Surrogate-model predictions

YB4 (100) [P4/mbm]/Na (100) [Im-3m] interface by ML-estimated r²SCAN+rVV10 -> ideal work of separation 1.2 J/m²
Cu3Al (021) [Pmmn]/V2AlC (0001) [P63/mmc] interface by ML-estimated r²SCAN+rVV10 -> ideal work of separation 4.3 J/m²